Predictions of a model fitted to DFT:

Q: What does ML-r2SCAN+rVV10 give for a bismuth(01-12)/cubic gallium nitride (110) junction?
A: The shortest nearest-neighbour distance across the interface is 2.53 Å.

Q: What does ML-r2SCAN+rVV10 give for P42/mnm TiO2(110) on Pmc21 AlInN2(100) [wurtzite (11-20)]?
A: The shortest nearest-neighbour distance across the interface is 1.81 Å.

Q: What does ML-r2SCAN+rVV10 give for an AgCd2GaS4(010)/gallium fluoride (01-12) junction?
A: The shortest nearest-neighbour distance across the interface is 2.21 Å.

Task: estimate the ML-r2SCAN+rVV10 result for P63/mmc Re(0001) on F-43m GaAs(111)A, fit 2.
Answer: shortest nearest-neighbour distance across the interface 2.49 Å